Surrogate-model predictions

| formula | theory | remark | ideal work of separation (W_sep) [J/m2] |
|---|---|---|---|
| P4/mbm Ta3B2(110) on P63/mmc Pm(0001) | estimated r2SCAN+rVV10 | - | 3.54 |
| W5Si3(101) on a Ta5Si3(101) substrate | estimated r2SCAN+rVV10 | - | 5.44 |
| PtTe2(0001) on a WB2(0001) substrate | estimated r2SCAN+rVV10 | - | 2.13 |
| I4/mmm ZrAl3(001) on Pm-3m RuAl(100) | estimated r2SCAN+rVV10 | - | 6.03 |
| HoTl(110) on a RbNdO2(0001) substrate | estimated r2SCAN+rVV10 | this method failed a lab check: work of separation | 0.43 |
| Pnma GdAlO3(001) on P-43m Cu3NbS4(110) | estimated r2SCAN+rVV10 | - | 1.28 |
| Pm-3n Nb3Au(100) on Pm-3m TiRu(110) | estimated r2SCAN+rVV10 | - | 4.35 |
| Pm-3m ScAl3(110) on P42/mnm MnO2(110) | estimated r2SCAN+rVV10 | this method failed a lab check: work of separation | 3.16 |